{"compound": "La3RhSn2", "space_group": "P4/mmm", "method": "ML-r2SCAN", "unscreened plasma frequency [eV]": 3.4}
{"compound": "CoIr8Pt15Rh7", "space_group": "P4/mmm", "method": "ML-r2SCAN", "unscreened plasma frequency [eV]": 5.5}
{"compound": "Ba3Ho2InSb4Pd6", "space_group": "C2/c", "method": "ML-r2SCAN", "Drude plasma frequency calculated with r2SCAN [eV]": 2.4}
{"compound": "Ta3In6S6O8", "space_group": "C222", "method": "ML-r²SCAN, from the Fermi surface", "direction-averaged plasma frequency [eV]": 1.5}
{"compound": "Y4CoAl3", "space_group": "P4/mmm", "method": "ML-r2SCAN", "unscreened plasma frequency [eV]": 3.2}
{"compound": "HfSiTe", "space_group": "I4/mmm", "method": "ML-r2SCAN", "unscreened plasma frequency [eV]": 3.8}
{"compound": "Ba14GaMg", "space_group": "P4/mmm", "method": "ML-r2SCAN", "unscreened plasma frequency [eV]": 1.4}
{"compound": "BaSr3Pd8", "space_group": "P6mm", "method": "ML-r2SCAN", "unscreened plasma frequency [eV]": 2.2}
{"compound": "Dy21Mg3Ga10Rh21Au2", "space_group": "R3m", "method": "ML-r2SCAN", "unscreened plasma frequency [eV]": 2.2}
{"compound": "Tc2TiAl", "space_group": "Fm-3m", "method": "ML-r2SCAN", "unscreened plasma frequency [eV]": 5.6}
{"compound": "TbSn3Bi5", "space_group": "R3m", "method": "ML-r²SCAN+rVV10", "unscreened plasma frequency [eV]": 2.3}
{"compound": "Ta3Fe5", "space_group": "Im-3m", "method": "ML-r2SCAN", "unscreened plasma frequency [eV]": 3.7}
{"compound": "Sr4Ag7Si2", "space_group": "Pbam", "method": "ML-r2SCAN", "unscreened plasma frequency [eV]": 2.8}
{"compound": "Ca6Ag9Pd10N3", "space_group": "Immm", "method": "ML-r2SCAN", "unscreened plasma frequency [eV]": 3.1}
{"compound": "CoIr2Al3", "space_group": "P4/mmm", "method": "ML-r2SCAN", "unscreened plasma frequency [eV]": 4.1}
{"compound": "Ca4DyO5", "space_group": "R-3m", "method": "ML-r2SCAN", "unscreened plasma frequency [eV]": 3.0}